1. amorphous Ti57Bi43 oxide: ML-r2SCAN with HSE06's shift (remark: a learned potential made the glass; this method failed a lab check) predicted Tauc gap 3.63 eV
2. amorphous silicon aluminum boron oxide (Al/(Si+Al+B) = 0.23, B/(Si+Al+B) = 0.15): ML-r2SCAN with HSE06's shift (remark: a learned potential made the glass; this method failed a lab check) predicted Tauc gap 7.06 eV
3. amorphous silicon aluminum lanthanum oxide (Al/(Si+Al+La) = 0.3, La/(Si+Al+La) = 0.29): ML-r2SCAN with HSE06's shift (remark: a learned potential made the glass; this method failed a lab check) predicted Tauc gap 6.43 eV
4. amorphous Ag46Sb28B26 oxide: ML-r2SCAN with HSE06's shift (remark: a learned potential made the glass; this method failed a lab check) predicted Tauc gap 2.76 eV
5. amorphous As-In-S (35 at.% In and 29 at.% S, balance As): ML-r2SCAN with HSE06's shift (remark: a learned potential made the glass; this method failed a lab check) predicted Tauc gap 0.85 eV
6. amorphous Te-Se-Ge (9 at.% Se and 5 at.% Ge, balance Te): ML-r2SCAN with HSE06's shift (remark: a learned potential made the glass; this method failed a lab check) predicted Tauc gap 0.53 eV
7. amorphous Si69Ge18Y13 oxide: ML-r2SCAN with HSE06's shift (remark: a learned potential made the glass; this method failed a lab check) predicted Tauc gap 6.05 eV
8. amorphous Se-Hf (21 at.% Hf, balance Se): ML-r2SCAN with HSE06's shift (remark: a learned potential made the glass; this method failed a lab check) predicted Tauc gap 1.70 eV
9. amorphous tellurium gallium zinc oxide (Ga/(Te+Ga+Zn) = 0.17, Zn/(Te+Ga+Zn) = 0.1): ML-r2SCAN with HSE06's shift (remark: a learned potential made the glass; this method failed a lab check) predicted Tauc gap 3.70 eV
10. amorphous titanium tungsten germanium oxide (W/(Ti+W+Ge) = 0.2, Ge/(Ti+W+Ge) = 0.1): ML-r2SCAN with HSE06's shift (remark: a learned potential made the glass; this method failed a lab check) predicted Tauc gap 4.02 eV
11. amorphous silicon yttrium oxide (Si0.86Y0.14O1.93): ML-r2SCAN with HSE06's shift (remark: a learned potential made the glass; this method failed a lab check) predicted Tauc gap 6.73 eV
12. amorphous HfAlZrON (16.9 at.% Hf, 11.9 at.% Al, 9.6 at.% Zr, 43.1 at.% O and 18.5 at.% N): ML-r2SCAN with HSE06's shift (remark: a learned potential made the glass; this method failed a lab check) predicted Tauc gap 3.70 eV
13. amorphous silicon lithium zinc oxide (Si0.8Li0.15Zn0.05O1.725): ML-r2SCAN with HSE06's shift (remark: a learned potential made the glass; this method failed a lab check) predicted Tauc gap 6.35 eV
14. amorphous Ge26As19S22Se33: ML-r2SCAN with HSE06's shift (remark: a learned potential made the glass; this method failed a lab check) predicted Tauc gap 1.55 eV
15. amorphous Hf49Te41S10: ML-r2SCAN with HSE06's shift (remark: a learned potential made the glass; this method failed a lab check) predicted Tauc gap 2.08 eV
16. amorphous Al54Ca46 oxide: ML-r2SCAN with HSE06's shift (remark: a learned potential made the glass; this method failed a lab check) predicted Tauc gap 5.30 eV
17. amorphous Te-Sb-Ga (31 at.% Sb and 6 at.% Ga, balance Te): ML-r2SCAN with HSE06's shift (remark: a learned potential made the glass; this method failed a lab check) predicted Tauc gap 0.69 eV
18. amorphous hafnium tantalum silicon oxide (Ta/(Hf+Ta+Si) = 0.36, Si/(Hf+Ta+Si) = 0.04): ML-r2SCAN with HSE06's shift (remark: a learned potential made the glass; this method failed a lab check) predicted Tauc gap 4.93 eV
19. amorphous aluminum hafnium strontium oxide (Hf/(Al+Hf+Sr) = 0.23, Sr/(Al+Hf+Sr) = 0.05): ML-r2SCAN with HSE06's shift (remark: a learned potential made the glass; this method failed a lab check) predicted Tauc gap 5.88 eV
20. amorphous aluminum tantalum lanthanum oxide (Ta/(Al+Ta+La) = 0.22, La/(Al+Ta+La) = 0.16): ML-r2SCAN with HSE06's shift (remark: a learned potential made the glass; this method failed a lab check) predicted Tauc gap 5.24 eV
21. amorphous aluminum zirconium lanthanum oxide (Zr/(Al+Zr+La) = 0.28, La/(Al+Zr+La) = 0.18): ML-r2SCAN with HSE06's shift (remark: a learned potential made the glass; this method failed a lab check) predicted Tauc gap 5.58 eV
22. amorphous As-S-In (17 at.% S and 7 at.% In, balance As): ML-r2SCAN with HSE06's shift (remark: a learned potential made the glass; this method failed a lab check) predicted Tauc gap 0.96 eV
23. amorphous S-Ge-Sb (31 at.% Ge and 6 at.% Sb, balance S): ML-r2SCAN with HSE06's shift (remark: a learned potential made the glass; this method failed a lab check) predicted Tauc gap 2.12 eV
24. amorphous Hf-Al-S (33 at.% Al and 17 at.% S, balance Hf): ML-r2SCAN with HSE06's shift (remark: a learned potential made the glass; this method failed a lab check) predicted Tauc gap 2.86 eV